Machine-learning estimates, not calculations

1. P63/mmc PdTe(0001) on R-3c Zr3O(0001): ML-estimated r2SCAN+rVV10 work of separation per unit area 3.47 J m-2
2. Rh2P(110) grown on CuCl(110): ML-estimated r2SCAN+rVV10 (remark: this method failed a lab check: work of separation) work of separation per unit area 1.37 J m-2
3. CsS(010) grown on CeO2(111): ML-estimated r2SCAN+rVV10 work of separation per unit area 0.42 J m-2
4. CoSi(110) grown on SrS2(001): ML-estimated r2SCAN+rVV10 (remark: this method failed a lab check: work of separation) work of separation per unit area 1.94 J m-2
5. Ce(001)–Li2O(111) (antifluorite type) interface: ML-estimated r2SCAN+rVV10 (remark: this method failed a lab check: a work of adhesion's change between two substrates) interface separation energy 0.7 J m-2
6. RuAl(100) grown on BiTi8O7(010): ML-estimated r2SCAN+rVV10 work of separation per unit area 4.39 J m-2
7. P4mm BaTiO3(210) on I4/mmm Bi2O2Te(103): ML-estimated r2SCAN+rVV10 work of separation per unit area 1.19 J m-2
8. RbErO2(0001) grown on CaF2(111): ML-estimated r2SCAN+rVV10 work of separation per unit area 0.17 J m-2